{"compound": "P63/mmc MoTe2(0001) on R-3m TlBiS2(0001)", "method": "ML-r2SCAN+rVV10 with HSE06 band edges", "valence-band edge of MoTe2 above that of TlBiS2 [eV]": -0.74}
{"compound": "MgHgCd2Se4", "space_group": "I-42m", "system": "Ti on Cd's site", "method": "ML-r2SCAN+rVV10 with HSE06 band edges", "remark": "further charges may be stable", "E(+/0) - E_VBM [eV]": 1.51}
{"compound": "Y2Mg12Sc4AlNi", "space_group": "P-1, triclinic", "method": "ML-DFT-r2SCAN", "free-carrier plasma frequency [eV]": 2.60}
{"compound": "Ba2SrWO6", "space_group": "C2/m, monoclinic", "method": "ML-DFT-r2SCAN", "r2SCAN electronic dielectric constant": 4.12}
{"compound": "monoclinic titanium trisulfide (001)/tungsten(110) [Im-3m] stack, lattice match 2", "method": "ML-r2SCAN+rVV10", "remark": "this method failed a lab check", "work of separation (WoS) [J/m2]": 2.93}
{"compound": "interface between Pt3Os and a-HfO2", "method": "ML-DFT-r2SCAN", "remark": "a learned potential made the glass; this method failed a lab check", "effective gate work function φm,eff [eV]": 4.92}
{"compound": "CeCuO2", "space_group": "P63/mmc, hexagonal", "system": "Ce_i", "method": "ML-DFT-HSE06", "remark": "further charges may be stable", "E(+/0) - E_VBM [eV]": 2.12}
{"compound": "F-43m ZnSe(110) on P21/m ZrS3(001)", "method": "ML-r2SCAN+rVV10 with HSE06 band edges", "valence-band edge of ZnSe above that of ZrS3 [eV]": 0.61}
{"compound": "amorphous Fe0.75Hf0.05B0.05P0.15", "method": "ML-DFT-r2SCAN", "remark": "a learned potential made the glass; the modulus is about 15% above a fully relaxed glass's", "modulus of elasticity [GPa]": 147}
{"compound": "monolayer GaSe on Au(100)", "method": "ML-r2SCAN+rVV10 with HSE06 band edges", "remark": "this method failed a lab check", "n-SBH [eV]": 0.99}
{"compound": "La2Ta3O8P2", "space_group": "Pnnm", "method": "ML-DFT-r2SCAN", "static dielectric constant κ": 21.0}
{"compound": "CuCoTiO4", "space_group": "P4122, tetragonal", "system": "at 300 K", "method": "ML-DFT-r2SCAN", "κ_lat without phonon-isotope scattering [W m-1 K-1]": 3.8}
{"compound": "tetragonal zirconia(100)/tetragonal CZTSe(100) stack", "method": "ML-r2SCAN+rVV10", "remark": "this method failed a lab check", "work of separation (WoS) [J/m2]": 0.60}
{"compound": "Ni5Ge3", "space_group": "Cm", "system": "(010) surface", "method": "ML-DFT-r2SCAN", "work function φ [eV]": 4.86}
{"compound": "Pt7Cu3", "space_group": "C2/m, monoclinic", "system": "(0 0 1)-oriented surface", "method": "ML-r2SCAN+rVV10", "work function φ [eV]": 5.47}
{"compound": "Fm-3m LiCl(100) on P4/nmm BiOI(001)", "method": "ML-r2SCAN+rVV10", "remark": "this method failed a lab check", "work of separation (WoS) [J/m2]": 0.21}
{"compound": "amorphous SiZrOxNy (Si:Zr = 95:5, O:N = 50:50)", "method": "ML-DFT-r2SCAN", "remark": "a learned potential made the glass", "static dielectric constant": 6.80}
{"compound": "hafnium dioxide", "space_group": "Pca21, orthorhombic", "system": "Ta_Hf", "method": "ML-DFT-HSE06", "remark": "further charges may be stable", "E(+/0) - E_VBM [eV]": 4.66}
{"compound": "dimolybdenum boride/aluminum phosphide (001)", "method": "ML-r2SCAN with HSE06 band edges", "remark": "this method failed a lab check", "n-SBH [eV]": 0.67}
{"compound": "PrPdZn3", "space_group": "Amm2, orthorhombic", "method": "ML-DFT-r2SCAN", "remark": "4f levels left out", "predicted band gap Eg [eV]": 0.00}
{"compound": "Pd2GaGe", "space_group": "Pmn21, orthorhombic", "system": "(0 1 1)-oriented surface", "method": "ML-RPBE", "RPBE ΔE_ads(*H) [eV]": -0.02}
{"compound": "monoclinic Pt5Se4(001)/hexagonal beryllium oxide (10-10) contact", "method": "ML-r2SCAN+rVV10 with HSE06 band edges", "remark": "this method failed a lab check", "n-SBH [eV]": 5.58}
{"compound": "MgIn2SiN4", "space_group": "Pmn21, orthorhombic", "system": "(1 1 0)-oriented surface", "method": "an ML model of the study of adsorption in HSE06+D4 (starting from r2SCAN's structures)", "E_ads(S) from HSE06+D4 [eV]": -0.76}
{"compound": "solid solution of tungsten in tantalum at a temperature of 550 K", "method": "ML-DFT-r2SCAN", "GB segregation free energy [eV]": -0.14}